{"formula": "Au impurity in Ir at T = 650 K", "xc": "ML-r2SCAN", "free energy of grain boundary segregation [eV]": -0.70}
{"formula": "AlAs(100)/hexagonal GaN(11-20) junction", "xc": "ML-r²SCAN+rVV10 with HSE06 band edges", "valence band offset of AlAs with respect to GaN [eV]": 0.93}